Approximate values from a learned model for possibly hypothetical materials

With ML-HSE, we obtain for Ba3In2WO9 [P-3m1] an estimated bandgap energy of 4.03 eV.
Calculations on C5 Pd4 Ti3 [Fmm2, #42] with ML-HSE yield an estimated bandgap energy of 0.00 eV.
Calculations on Na2HfO3 (sodium hafnate) [P42/n, #86] with ML-HSE yield an estimated bandgap energy of 5.25 eV.
With ML-HSE, we obtain for Ag1 Cs4 I4 Sb3 Zn2 [P-3m1, #164] an estimated bandgap energy of 1.03 eV.
Calculations on Ca1 Mg15 Mn4 S3 Te17 [Cmcm, #63] with ML-HSE yield an estimated bandgap energy of 2.66 eV.
Calculations on Mg3 O4 Ra1 [P21/m, #11] with ML-HSEsol yield an estimated bandgap energy of 4.22 eV.
Calculations on Be1 F4 H4 N1 Na1 [P-1, #2] with ML-HSE yield an estimated bandgap energy of 9.07 eV.
Calculations on As3 Ge2 Sc2 Se3 [Cmcm, #63] with an ML model of an optimally tuned hybrid with spin-orbit coupling yield an estimated bandgap energy of 0.42 eV.
With ML-evGW0, we obtain for Ag3SbSe3 [R3c] an estimated bandgap energy of 1.41 eV.
Calculations on V4SiO4 [Pbam] with ML-HSE yield an estimated bandgap energy of 0.81 eV.
With ML-GW (G0W0@HSE06), we obtain for CsKCuC2O6 [C2/c] an estimated bandgap energy of 5.28 eV.
Calculations on C12H11NO3S2 [P21, #4] with ML-DD-r²SCANH with spin-orbit coupling yield an estimated bandgap energy of 5.51 eV.
With ML-HSE, we obtain for Mg2AlSnSbO8 [C2] an estimated bandgap energy of 4.55 eV.
With ML-HSE, we obtain for Na2GeS3 [Cmc21] an estimated bandgap energy of 3.43 eV.
With ML-HSE, we obtain for Cd2PbBi2W3O12 [P-1] an estimated bandgap energy of 1.15 eV.
Calculations on Br6 Mn1 Zr1 [P-31c, #163] with ML-HSE yield an estimated bandgap energy of 3.50 eV.
Calculations on Ag1 Ca1 F6 Ru1 [P42nm, #102] with ML-HSE yield an estimated bandgap energy of 2.64 eV.
With ML-HSE, we obtain for Cl2 F4 H8 O2 Se17 [P-1, #2] an estimated bandgap energy of 2.43 eV.
With ML-HSE, we obtain for Ge4 Li1 Mg2 N7 [P21, #4] an estimated bandgap energy of 4.04 eV.
With ML-HSE, we obtain for Ge2 La1 Rh5 [Immm, #71] an estimated bandgap energy of 0.00 eV.
With an ML model of an optimally tuned hybrid with spin-orbit coupling, we obtain for Sr4Sn4O11 [Pm] an estimated bandgap energy of 2.03 eV.
With ML-DD-r²SCANH, we obtain for As4 S4 Se1 Te1 [P21/c, #14] an estimated bandgap energy of 1.74 eV.
Calculations on Cu3VS4 [P-43m] with ML-DD-r²SCANH with spin-orbit coupling yield an estimated bandgap energy of 2.09 eV.
Calculations on Au3 Bi1 O6 [P31m, #157] with ML-HSE yield an estimated bandgap energy of 2.13 eV.